Approximate values from a learned model for materials that may not exist:

crystal	space group	system	method	remark	result
InP/In0.75Al0.25As on InAs(001)	-	-	ML-HSE06+SOC	this method failed a lab check	conduction band lineup (In₀.₇₅Al₀.₂₅As measured from InP) -0.14 eV
orthorhombic ZnBeNi	Aea2	-	ML-r2SCAN, quasi-harmonic to first order	-	mean linear thermal expansion coefficient at 300 K from r2SCAN 13.1 ppm/K
Ni₂In₃(011̄1)/InSb(110)	-	-	ML-r2SCAN+rVV10	this method failed a lab check	interface separation energy 1.12 J/m^2
hexagonal Ga₃Ir₂RhTi₃	P6̄2m	-	ML-DFT (r2SCAN)	-	rigidity modulus 87 GPa
hexagonal ZnPd₂	P6̄2m	(112̄1) surface	ML-DFT (r2SCAN)	-	DFT-r2SCAN adsorption energy of atomic oxygen 1.11 eV
ZnₓCd₁₋ₓS (x = 0.1875)/Al₀.₁₈₇₅Ga₀.₈₁₂₅As₀.₀₆₂₅Sb₀.₉₃₇₅, strained to Si₀.₇₅Ge₀.₂₅ (001)	-	-	ML-HSE06+SOC	this method failed a lab check	valence band lineup (Zn₀.₁₈₇₅Cd₀.₈₁₂₅S measured from Al₀.₁₈₇₅Ga₀.₈₁₂₅As₀.₀₆₂₅Sb₀.₉₃₇₅) -2.26 eV
Ca6HfO8	Fm-3m	Ce on Hf's site, in the growth that favours it most	ML-r2SCAN with HSE06 band edges	further charges may be stable	defect formation energy E^f for a mid-gap Fermi level 1.03 eV
(Ac,Ge)Ox-inserted amorphous SiO₂/HfO₂ (inserted cations: 75% Ac, 25% Ge)	-	-	ML-DFT (r2SCAN)	a learned potential made the glass; this method failed a lab check; the HfO2 is largely crystalline	ΔVT -0.531 V